These calculated values have been blurred a little, so none is exact.

Here the minimum segregation energy for Ag alloyed with Na (T = 500 K) is given by approximate DFT-r2SCAN as about -0.57 eV.
Using approximate DFT-r2SCAN, we find that the dopant segregation energy (interface minus Si bulk) for the Si0.75Ge0.25/Si(110) heterostructure with an interfacial Ge or Si atom replaced by In (1.19 x 10^14 cm^-2) (remark: the alloy is an ordered stand-in) is about -0.09 eV.
The predicted E_bind (isolated defects minus complex) for neutral pair from neutral constituents for the indium-fluorine pair (In_Ga–F_i) in wurtzite GaN (remark: In_Ga–F_i can rearrange into a lower defect; F_i can rearrange into a lower defect), using approximate DFT-HSE06, is about 0.07 eV.
With approximate DFT-HSE06, the (3+/0) transition level below the conduction band for the calcium-vacancy pair (Ca_Ga–V_Ga) in beta-Ga2O3 (C2/m, no. 12) (remark: Ca_Ga–v_Ga(+3) can rearrange into a lower defect; the host may rearrange around Ca_Ga–v_Ga(+3); Ca_Ga–v_Ga(0) can rearrange into a lower defect; Ca_Ga–v_Ga can rearrange into a lower defect) is 3.70 eV.
If approximate r²SCAN+rVV10 is used for the aluminum(100)/ML palladium diselenide contact (remark: the sheet didn't stay whole), the resulting rigid work of separation is about 3.67 J/m².
The short answer is that the approximate HSE06 with spin–orbit coupling electron barrier from Hg0.4375Mg0.5625Se into CdS0.5625Se0.4375 for Hg0.4375Mg0.5625Se/CdS0.5625Se0.4375 on GaSb(110) is about 0.4 eV.
The approximate DFT-r2SCAN upper bound on the 3D migration barrier for sodium interstitial migration in wurtzite ZnO (1+ charge state) is 0.9 eV.
Applied to zinc(0001)/rock salt-type magnesium oxide (001), approximate r²SCAN+rVV10 with HSE06 band edges gives the n-type barrier height as about 3.4 eV.
According to approximate r²SCAN+rVV10, the rigid work of separation for the tungsten(110)/ML bismuth oxyiodide contact equals about 0.7 J/m².
Question: For the tin-oxygen pair (Sn_Ga–O_i) in beta-Ga2O3, what is the E_bind (isolated defects minus complex) for (Sn_Ga–O_i)•• from Sn_Ga• + O_i• in approximate PBE0? Answer: -0.31 eV.
The approximate DFT-HSE06 result for the (3-/5-) transition level above the valence band of the arsenic-vacancy pair (As_Si–V_Si) in α-quartz SiO2 (remark: As_Si–v_Si(-3) may not be converged; As_Si–v_Si(-5) can rearrange into a lower defect; the host may rearrange around As_Si–v_Si(-5); As_Si–v_Si(-5) may not be converged) is about 7.0 eV.
Checked the approximate r²SCAN+rVV10 with HSE06 band edges hole barrier from AlAs into La2Zr2O7 for F-43m AlAs(110) on Fd-3m La2Zr2O7(110) and got about 3.00 eV.
The approximate r²SCAN+rVV10 with HSE06 band edges result for the hole barrier from AlN into RbSmO2 of the hexagonal aluminum nitride (0001)A/rhombohedral RbSmO2(0001) heterojunction (remark: 4f levels left out) is about -2.48 eV.
Turning to TeO2 on Bi2Se3 (remark: this method failed a lab check: barrier for holes), the approximate r²SCAN+rVV10 with HSE06 band edges hole barrier from Bi2Se3 into TeO2 amounts to 0.5 eV.
System: interstitial F next to interstitial F in zinc-blende SiGe (F-43m, an ordered alloy) (remark: F_i–F_i(0) can rearrange into a lower defect; at or just beyond a band edge in HSE06); functional: approximate DFT-HSE06; (0/2-) transition level above the valence band: 1.2 eV.
This section concerns rhombohedral bismuth(01-12) on a cubic LuPd(110) substrate, whose work per unit area to separate the interface into two free surfaces in approximate r²SCAN+rVV10 is 1.3 J/m².
The approximate DFT-r2SCAN value of the (-/3-) transition level above the valence band for the lanthanum-silicon pair (La_Al–Si_Al) in α-Al2O3 (R-3c, no. 167) (remark: some electrons of La_Al–Si_Al(-3) may be the host's own) is 6.89 eV.
